Rough figures, taken from calculations and perturbed at random.

If approximate r²SCAN+rVV10 with HSE06 band edges is used for tetragonal YB₄ (100) on tetragonal AgInS₂ (101) (remark: this method failed a lab check: a barrier's change between two metals on one substrate), the resulting electron barrier is about 0.29 eV.
In approximate r2SCAN, the segregation energy at the deepest site associated with the Al(Ta) alloy at 650 K is -0.71 eV.
According to approximate r2SCAN, the transition level above valence band (+1/0) for a defect pair of a substitutional silicon impurity at the boron site and a vacancy on the boron sublattice in zinc blende BAs equals -0.24 eV.
System: Niᵢ diffusion in In₂O₃ (Ia-3, No. 206, bixbyite, q = +2, unpaired electrons: 2); functional: approximate r2SCAN; migration barrier (in all three dimensions): about 1.00 eV.
The approximate r²SCAN+rVV10 with HSE06 band edges data give the electron barrier from the lower sheet into the upper for PtS2 on Mo0.5W0.5Te2 as about -0.97 eV.
The approximate r2SCAN value of the segregation energy (from the interior of Si) for an interfacial Ga_Ge or Ga_Si defect in the Si₀.₅Ge₀.₅/Si(001) heterostructure (0.84×10¹⁴ per cm²) (remark: the alloy is an ordered stand-in) is -0.2 eV.
